{"compound": "RhPb2/Cd2SeTe(001) Schottky junction", "method": "ML-r2SCAN with HSE06 band edges", "remark": "this method failed a lab check", "φBn [eV]": 0.05}
{"compound": "amorphous Pd58Si20Zr13Hf9 oxide", "method": "ML-r2SCAN", "remark": "a learned potential made the glass", "total dielectric constant (electronic + ionic)": 13.6}
{"compound": "Co2RhAl3", "space_group": "P-3m1", "system": "(10-12) surface", "method": "ML-r2SCAN", "electron work function [eV]": 4.85}
{"compound": "(112)-oriented tetragonal LaAg4Al8 surface", "space_group": "I4/mmm", "method": "ML-r2SCAN", "E_surf [J/m^2]": 0.99}
{"compound": "Sc6TiSn6C2O27", "space_group": "Pmc21", "method": "ML-r2SCAN", "high-frequency relative permittivity": 4.19}
{"compound": "Mg2AlIr5B2", "space_group": "P4/mbm", "system": "neutral B vacancy, B-rich", "method": "ML-r2SCAN", "formation enthalpy [eV]": 1.93}
{"compound": "orthorhombic Y3BiS6", "space_group": "Pnnm", "method": "ML-r2SCAN", "remark": "without LO-TO splitting", "highest-frequency Γ mode without LO–TO splitting [cm⁻¹]": 355}
{"compound": "monoclinic K3(PO4)2·8H2O", "space_group": "C2/m", "method": "ML-r2SCAN+U+rVV10 and HSE06", "static dielectric constant": 5.45}